Estimated by a model fitted to DFT

Crystal	Theory	Remark	Result
PtSb(101̄0) deposited on NbIr(110)	surrogate r2SCAN+rVV10	-	interface separation energy 3.22 J/m^2
NiSb(101̄0) deposited on Mo₃Si(100)	surrogate r2SCAN+rVV10	-	interface separation energy 2.9 J/m^2
Ta₃Al₂C(100) deposited on Gd₂Ti₂O₇(100)	surrogate r2SCAN+rVV10	this method failed a lab check: work of separation	interface separation energy 2.23 J/m^2
YP(100) deposited on CaF₂(111)	surrogate r2SCAN+rVV10	this method failed a lab check: work of separation	interface separation energy 0.52 J/m^2
InSe(0001) [P6₃/mmc] deposited on Sr₄P₂O(110)	surrogate r2SCAN+rVV10	-	interface separation energy 0.45 J/m^2
SrHg(111) deposited on Ir(111)	surrogate r2SCAN+rVV10	-	interface separation energy 2.71 J/m^2
Ba₂In₂O₅(100) deposited on InGaO₃(112̄0)	surrogate r2SCAN+rVV10	-	interface separation energy 2.4 J/m^2
Hf₂S(0001) deposited on Ni₂B(101)	surrogate r2SCAN+rVV10	-	interface separation energy 4.88 J/m^2
ZrN(100) deposited on MgBr₂(0001)	surrogate r2SCAN+rVV10	this method failed a lab check: work of separation	interface separation energy 0.6 J/m^2
BiPO₄(101̄0) deposited on NaI(110)	surrogate r2SCAN+rVV10	-	interface separation energy 0.56 J/m^2
Ni₃C(011̄2) deposited on Pt₅Se₄(001)	surrogate r2SCAN+rVV10	-	interface separation energy 2.64 J/m^2
interface between Pt(001) and rutile-structured GeO₂(110)	surrogate r2SCAN+rVV10	this method failed a lab check: a work of adhesion's change between two substrates	work of interfacial separation per unit area 1.13 J/m^2
CdAs₂O₆(101̄0) deposited on Pd₃P₂S₈(0001)	surrogate r2SCAN+rVV10	-	interface separation energy 0.13 J/m^2
RuB₂(001) deposited on fcc Co(111)	surrogate r2SCAN+rVV10	-	interface separation energy 3.01 J/m^2
CuAu(110) deposited on CuCl(110)	surrogate r2SCAN+rVV10	this method failed a lab check: work of separation	interface separation energy 0.96 J/m^2
interface between Ir(111) and LaScO₃(001)	surrogate r2SCAN+rVV10	this method failed a lab check: a work of adhesion's change between two substrates	work of interfacial separation per unit area 1.54 J/m^2